Surrogate-model predictions

- rhombohedral LaAlO₃(10-14) covered by fcc Pd(110): surrogate r²SCAN+rVV10 (remark: this method failed a lab check: work of separation) work per unit area to separate the interface into two free surfaces 1.6 J m-2
- monoclinic Ni₃Sn₄(20-1) covered by hexagonal Hf₅Al₃N(0001): surrogate r²SCAN+rVV10 work per unit area to separate the interface into two free surfaces 2.8 J m-2